Approximate values from a learned model for known or invented materials (not first-principles results)

tetragonal Ti3Pd4Si6 (No. 131)
functional: ML-r2SCAN meta-GGA
reflectance (450 nm): 50 %

BaAgIn2Ge (I4mm)
functional: ML-r2SCAN meta-GGA
reflectance (450 nm): 58 %

tetragonal Ca6AgZn (No. 139)
functional: ML-r2SCAN meta-GGA
reflectance (450 nm): 50 %

Nb4Ni9Te4Pd3 (Pmmn)
functional: ML-r2SCAN meta-GGA
reflectance (450 nm): 54 %

hexagonal ScAgSn (No. 186)
functional: ML-r2SCAN meta-GGA
reflectance (450 nm): 47 %

orthorhombic Li3Zr4Ta6S24 (No. 20)
functional: ML-r2SCAN meta-GGA
reflectance (450 nm): 33 %

monoclinic ZrAl4Co15Ir4 (No. 12)
functional: ML-r2SCAN meta-GGA
reflectance (450 nm): 56 %

orthorhombic Y3Zn9In2 (No. 71)
functional: ML-r2SCAN meta-GGA
reflectance (450 nm): 55 %

YScCr6W6S16 (R-3)
functional: ML-r2SCAN meta-GGA
reflectance (450 nm): 39 %

monoclinic BaAu2As2 (No. 11)
functional: ML-r2SCAN meta-GGA
reflectance (450 nm): 42 %

tetragonal LaNi2AlAs (No. 99)
functional: ML-r2SCAN meta-GGA
reflectance (450 nm): 42 %

tetragonal NbIr3Sn2 (No. 123)
functional: ML-r2SCAN meta-GGA
reflectance (450 nm): 50 %